{"formula": "Ta2AlC on c-BN(110)", "xc": "ML-r2SCAN with HSE06 band edges", "remark": "this method failed a lab check", "n-type Schottky barrier [eV]": 3.07}